PdPtAgBi (211) surface (F4̄3m, No. 216) by ML-RPBE → H adsorption energy (RPBE) -0.14 eV
C₂H₇ClF₄O₄S (P1̄, No. 2) by ML-r²SCAN+rVV10 → formation energy from the elements -1.05 eV atom⁻¹
ScAl₃/AlN(0001) by ML-r²SCAN → γ_int 1.77 J m⁻²
BP(110)/Co(0001) interface by ML-r²SCAN+rVV10 with HSE06 band edges → Schottky barrier height for electrons 1.26 eV
amorphous Ga₀.₃₄Sb₀.₂₃Te₀.₀₅Se₀.₃₈ by ML-r²SCAN+D3 (remark: a learned potential made the glass) → formation energy per atom (ΔE_f) -0.36 eV atom⁻¹
Ni₃Sn₄(100) on OsSb₂(010) by ML-r²SCAN+rVV10 with HSE06 band edges (remark: this method failed a lab check) → Schottky barrier height for electrons 0.09 eV
AgIO₃ bilayer by ML-r²SCAN+rVV10 (remark: this method failed a lab check) → work of separation W_sep 0.739 J m⁻²
Pd₇WSi₁₆ (112̄1) surface (P3₁21, No. 152) by an ML model of the study of adsorption in HSE06+D4 (starting from r²SCAN's structures) → HSE06-D4 E_ad of N -0.95 eV